Neural-network predictions for possibly hypothetical materials (not simulated directly)

Q: What does ML-r2SCAN give for Li2HgSnSeO3 [Cm] (T = 300 K)?
A: The isotopically pure lattice thermal conductivity is 2.4 W/(m K).

Q: What does ML-r2SCAN give for LaAsSe [Pnma] (temperature: 300)?
A: The mean lattice thermal conductivity with one isotope of each element at 300 K by the Boltzmann equation in r2SCAN is 5 W/(m K).

Q: What does ML-r2SCAN give for Si3GaVSe8 [R3m] (at 300 K)?
A: The isotopically pure lattice thermal conductivity is 4 W/(m K).

Q: What does ML-r2SCAN+rVV10 give for Cs2PbS3 [P-1]?
A: The mean lattice thermal conductivity with one isotope of each element at 300 K by the Boltzmann equation in r2SCAN is 0.4 W/(m K).

Task: estimate the ML-r2SCAN result for RhGeO3 [P-31m].
Answer: mean lattice thermal conductivity with one isotope of each element at 300 K by the Boltzmann equation in r2SCAN 48 W/(m K)

Q: What does ML-r2SCAN give for LiAl2AsS2 [I-4m2] (temperature: 300)?
A: The mean lattice thermal conductivity with one isotope of each element at 300 K by the Boltzmann equation in r2SCAN is 34 W/(m K).

Q: What does ML-r2SCAN+rVV10 give for BeAl2SiP4 [P4/nmm] (temperature: 300)?
A: The mean lattice thermal conductivity with one isotope of each element at 300 K by the Boltzmann equation in r2SCAN is 65 W/(m K).

Q: What does ML-r2SCAN give for BeAlON [R3m] (temperature: 300)?
A: The mean lattice thermal conductivity with one isotope of each element at 300 K by the Boltzmann equation in r2SCAN is 120 W/(m K).

Task: estimate the ML-r2SCAN result for K4ZnAs2 [R-3m] (temperature: 300).
Answer: mean lattice thermal conductivity with one isotope of each element at 300 K by the Boltzmann equation in r2SCAN 1.2 W/(m K)

Q: What does ML-r2SCAN give for Ca3Hf2O7 [Ccce]?
A: The mean lattice thermal conductivity with one isotope of each element at 300 K by the Boltzmann equation in r2SCAN is 4 W/(m K).

Task: estimate the ML-r2SCAN result for YAl2CON [P21/c] (T = 300 K).
Answer: isotopically pure lattice thermal conductivity 13 W/(m K)

Task: estimate the ML-r2SCAN result for PtB12N2 [Imma] (T = 300 K).
Answer: isotopically pure lattice thermal conductivity 50 W/(m K)

Task: estimate the ML-r2SCAN result for La2ZnO4 [Cmc21] (T = 300 K).
Answer: isotopically pure lattice thermal conductivity 2.5 W/(m K)

Task: estimate the ML-r2SCAN+rVV10 result for ordered Ge0.5Si0.5As [P2/m].
Answer: mean lattice thermal conductivity with one isotope of each element at 300 K by the Boltzmann equation in r2SCAN 21 W/(m K)

Task: estimate the ML-r2SCAN+U result for InBi2NbO6 [C2/m] (T = 300 K).
Answer: isotopically pure lattice thermal conductivity 1.4 W/(m K)

Task: estimate the ML-r2SCAN+rVV10 result for BaSrSe2S6 [Pnma] (at 300 K).
Answer: isotopically pure lattice thermal conductivity 0.7 W/(m K)